Compound, Space group, Theory, E_f [eV per atom]
triclinic Sb24H22I6S6, #2, ML-r²SCAN+rVV10, -0.09
Fe15Pt, Pm-3m, ML-r2SCAN meta-GGA, -0.07
rhombohedral Ag6MnNd2O12, #148, ML-r2SCAN meta-GGA, -1.24
trigonal Zr2UC3, #164, ML-r2SCAN meta-GGA, -0.76